| Crystal | Symmetry | Functional | Reflectance (633 nm) [%] |
|---|---|---|---|
| Ti₂NiPdCu₂Ga₂ | No. 115 | ML-DFT-r2SCAN | 45.0 |
| YIrAs | No. 198 | ML-r²SCAN+rVV10 | 49.1 |
| Hf₅S₄N | No. 71 | ML-DFT-r2SCAN | 69.8 |
| Nb₃W₅ | No. 123 | ML-DFT-r2SCAN | 58.9 |
| Y2SiTe | R-3m | ML-r²SCAN+rVV10 | 36.9 |
| Gd₃ZnCd₃Sn₃Ir₄ | No. 47 | ML-DFT-r2SCAN | 48.7 |
| Ti₂NbIr | No. 123 | ML-DFT-r2SCAN | 61.5 |
| Sc5Ga5Sn | P-6m2 | ML-DFT-r2SCAN | 55.3 |
| Ca₂Pd₃NbAs₄ | No. 115 | ML-DFT-r2SCAN | 45.5 |
| Te₂PdCu₃Ge₄ | No. 115 | ML-DFT-r2SCAN | 59.1 |
| SrAl₄SiNiGe | No. 166 | ML-DFT-r2SCAN | 45.8 |
| Ta₃Mo | No. 51 | ML-DFT-r2SCAN | 52.9 |
| ZrScBeB | No. 166 | ML-DFT-r2SCAN | 48.1 |
| ZrFeCoIr | No. 47 | ML-DFT-r2SCAN | 54.8 |
| Sr₄IrZn₃ | No. 25 | ML-DFT-r2SCAN | 55.5 |
| La2ZnGa7 | P-4m2 | ML-DFT-r2SCAN | 62.1 |